Estimated by a model fitted to DFT

Compound & Space group & Case & Theory & Remark & Result \\
\hline
AlN & - & B-Fe pair (B_Al–Fe_Al) & estimated HSE06 & - & pair binding energy (B_Al^× + Fe_Al′ ⇌ (B_Al-Fe_Al)′, energy cost of separating the pair) 0.24 eV \\
anatase TiO2 & I41/amd, No. 141 & W-K pair (W_Ti–K_i) & estimated HSE06 & shallow levels aren't counted & (3+/2+) charge transition level below the CBM 0.53 eV \\